Task: estimate the ML-HSE06 result for Mn_S in cubic Ag3TaS4 (space group P-43m) (remark: further charges may be stable).
Answer: (0/-) acceptor level above the valence band 2.00 eV

Q: What does ML-HSE06 give for Sb on Ge's site in CdSn2GeSe4 (space group R3m) (remark: further charges may be stable)?
A: The (0/-) acceptor level above the valence band is 0.52 eV.